glassy GeAsSe (atomic ratio Ge:As:Se = 36:16:48) was studied in ML-r2SCAN+rVV10 (remark: a learned potential made the glass), where its Young's modulus equals 25.6 GPa.